Task: estimate the ML-r2SCAN result for V4Sn2ON (space group P-3m1).
Answer: Im ε_inter at ħω = 1.5 eV 25

Task: estimate the ML-r2SCAN+rVV10 result for monoclinic MoTcBr7 (space group P2/c).
Answer: E_coh 3.2 eV per atom

Q: What does ML-r2SCAN+U and HSE06 give for trigonal CaInGaF6 (space group P312)?
A: The lattice contribution to the permittivity ε_latt is 11.

Q: What does ML-HSE06 give for orthorhombic ZrAs2O7 (space group Pnnm)?
A: The estimated min. direct gap (incl. SOC) is 5.7 eV.